Al0.0625Ga0.9375As0.5Sb0.5/In0.0625Al0.9375P on Si0.75Ge0.25(110) by ML-HSE06 + spin-orbit coupling (remark: this method failed a lab check) => electron barrier from the first layer into the second -0.06 eV
cubic YIr<sub>2</sub>(100) deposited on 4H SiC(11-20) by ML-r2SCAN+rVV10 with HSE06 band edges (remark: this method failed a lab check) => electron barrier 1.74 eV
Cr<sub>8</sub>Li<sub>8</sub>MgNi<sub>4</sub>O<sub>28</sub> in C2, (0 0 1) surface by an ML model of the study of adsorption in HSE06+D4 (starting from r2SCAN's structures) => adsorption energy of H by HSE06+D4 -1.51 eV
amorphous In78Sn20Si2 oxide by ML-r2SCAN meta-GGA (remark: a learned potential made the glass) => static dielectric constant 15.8